Calculated results with some random noise added

With approximate HSE06, we obtain for the complex formed by substitutional nitrogen and substitutional phosphorus in cubic carbon (space group Fd-3m, no. 227) a complex binding energy (positive means attraction) for neutral pair from neutral constituents of 2.5 eV. Calculations on the complex formed by titanium substituting for hafnium and an oxygen interstitial in orthorhombic hafnia (space group Pca2_1, no. 29) with approximate HSE06 (remark: Ti_Hf–O_i(-6) may not be converged) yield a complex binding energy (positive means attraction) for (Ti_{Hf}-O_{i}) (q = -6) from Ti_{Hf} (q = -2) + O_{i} (q = -2) + 2 e⁻ of 0.31 eV.